Machine-learning estimates, not calculations

Compound & Method & Remark & Result \\
\hline
CaBr2 (100) [Pnnm] covered by CdS (0001)B [P6_3mc] & ML-estimated r2SCAN+rVV10 & - & work of separation (WoS) 0.45 J m⁻² \\
Ga2AsP (100) [P-4m2] [zincblende (110)] covered by ZnF2 (110) [P4_2/mnm] & ML-estimated r2SCAN+rVV10 & - & work of separation (WoS) 0.51 J m⁻² \\
Ir (001)/LaInO3 (100) interface & ML-estimated r2SCAN+rVV10 & this method failed a lab check: a work of adhesion's change between two substrates & interfacial cleavage energy 2.42 J m⁻² \\
CuZn (110)/TaSi2 (10−11) interface & ML-estimated r2SCAN+rVV10 & this method has passed no lab check, and failed one on pairs that react & interfacial cleavage energy 2.8 J m⁻² \\
Im-3m Ta(110) on Pm-3m TiRe(111) & ML-estimated r2SCAN+rVV10 & - & work of separation (WoS) 5.17 J m⁻² \\
Sb(0001) on Si2N2O(010) (sinoite structure) & ML-estimated r2SCAN+rVV10 & this method failed its lab check & interfacial cleavage energy 0.52 J m⁻² \\
C (100) [Fd-3m] covered by W (100) [Im-3m] & ML-estimated r2SCAN+rVV10 & this method failed a lab check: work of separation & work of separation (WoS) 4.42 J m⁻² \\
CuAu3 (100) [Pm-3m] covered by TaGe2 (10-10) [P6_222] & ML-estimated r2SCAN+rVV10 & - & work of separation (WoS) 2.7 J m⁻² \\